{"compound": "Ba0.5Sr0.5HfO3–BaSnO3 heterointerface, coherently strained to (001)-oriented KNbO3", "method": "an ML model of a dielectric-dependent hybrid+SOC", "remark": "this method failed a lab check", "barrier height for holes going from the first layer to the second layer [eV]": 0.20}
{"compound": "β-Ga2O3/β-Al0.75In0.5Ga0.75O3 on β-Al0.25In0.25Ga1.5O3(−201)", "method": "an ML model of a dielectric-dependent hybrid+SOC", "remark": "this method failed a lab check", "barrier height for holes going from the first layer to the second layer [eV]": -0.23}
{"compound": "β-Al0.25In0.25Ga1.5O3/β-In0.25Ga1.75O3 on β-Al1.25Ga0.75O3(001)", "method": "an ML model of a dielectric-dependent hybrid+SOC", "remark": "this method failed a lab check", "barrier height for holes going from the first layer to the second layer [eV]": 0.00}
{"compound": "β-Ga2O3/β-Al0.25In0.5Ga1.25O3 on β-Al0.5Ga1.5O3(001)", "method": "an ML model of a dielectric-dependent hybrid+SOC", "remark": "this method failed a lab check", "barrier height for holes going from the first layer to the second layer [eV]": -0.25}